crystal, symmetry, theory, remark, result
PuZnVP₆O₁₈, "P1, No. 1", ML-r²SCAN+U, -, conduction-band effective mass 30 mₑ
fluorite-type NiSi₂ (111) on rock-salt NiO (100), -, ML-r²SCAN+rVV10 with HSE06 band edges, this method failed a lab check, barrier height ΦBn 2.16 eV
amorphous Te12S88, -, ML-r²SCAN+rVV10, a learned potential made the glass, ΔE_form 0.11 eV/atom
LiCu₃Re₆Te₃Se₆S₂ (011̄2), "R3̄c, No. 167", ML-r²SCAN, -, surface energy σ 0.45 J m-2